Provenance: each value below was estimated by a machine-learned model emulating the named method, and none was calculated or measured. Some random noise has been added.

This section concerns a single Cl interstitial added to the vacancy-dopant cluster AlV in Ge (remark: all defects neutral), whose binding energy of the added interstitial in ML-estimated DFT-HSE06 is about 2.72 eV.
Modelling Sn(100) bonded to β-gallia-structured Ga$_{2}$O$_{3}$(100) with Cl at 1 monolayer coverage in between (remark: this method failed a lab check: a work of adhesion's change between two substrates) with ML-estimated r²SCAN+rVV10, one finds that the separation energy per unit area (after relaxation, impurity kept on the side that minimizes the energy) is 0.47 J/m².
With exchange and correlation described by ML-estimated DFT-HSE06, the binding energy (positive if they attract) (between neutral defects) for Fe on Ge's site next to interstitial Mn in diamond-cubic Ge (Fd-3m) is 2.0 eV.
For the binding energy (positive if they attract) (between neutral defects) of a substitutional sulfur atom complexed with a substitutional palladium atom in diamond-cubic germanium (No. 227), ML-estimated DFT-HSE06 yields 2.44 eV.
The predicted best-site segregation energy (interface minus semiconductor interior) for Bi on the Si sublattice at the SiGe(110) face beneath a layer of Ti$_{5}$Ge$_{3}$ (remark: an idealized interface), using ML-estimated DFT-r2SCAN, is -0.55 eV.
Going by ML-estimated DFT-HSE06, the binding energy (cost of moving the two defects far apart, all species neutral) for an extra F atom on the monolayer directly beside the P-on-S substitution in WS$_{2}$ monolayer should be 2.94 eV.
We report the ML-estimated DFT-HSE06 association energy (neutral pair from neutral constituents, energy cost of separating the pair) for the Al-Ru pair (Al_i–Ru_Al) in alpha-aluminum(III) oxide as 3.5 eV.
If ML-estimated DFT-HSE06 is used for a defect pair of a hafnium-on-boron substitution and a bromine-on-nitrogen substitution (HfB–BrN) in boron nitride (F-43m), the resulting association energy for neutral defects (> 0 is attractive) is -0.10 eV.
For N-terminated tungsten carbide-structured TaN(0001) covered first with O at 0.86 monolayer coverage and then with In(101) (remark: this method has passed no lab check, and failed one on pairs that react), the ML-estimated r²SCAN+rVV10 impurity-modified work of separation is about 1.77 J/m².
ML-estimated DFT-HSE06 predicts the binding energy (neutral pair from neutral constituents, energy released on pairing) for Bi on O's site next to interstitial Cu in anatase TiO2 (I41/amd) to be about 2.0 eV.
What does ML-estimated DFT-r2SCAN give for the minimum segregation energy (interface minus semiconductor interior, at the most favourable site) of S at a site normally held by Si at the interface of Si(110) with an overlayer of Er$_{3}$Si$_{5}$ (remark: an idealized interface)? -4.3 eV.
Applied to interstitial molybdenum complexed with a tellurium-for-sulfur substitution (Mo<sub>i</sub>–Te<sub>S</sub>) in zinc-blende ZnS (No. 216), ML-estimated DFT-HSE06 gives the E<sub>bind</sub> (neutral pair from neutral constituents, isolated defects minus complex) as 0.7 eV.
For the Rh(001)/IrO$_{2}$(100) junction incorporating 8.3e14 H atoms per square centimetre (remark: this method has passed no lab check, and failed one on pairs that react), the ML-estimated r²SCAN+rVV10 interfacial work of separation is about 2.3 J/m².
In ML-estimated DFT-r2SCAN, the relaxed work of separation (impurity left on the energetically preferred surface) associated with Ag(111) on Ca-terminated CaSnO$_{3}$(010) with 0.92 ML of C where the two meet (remark: not checked against measurements) is 0.50 J/m².
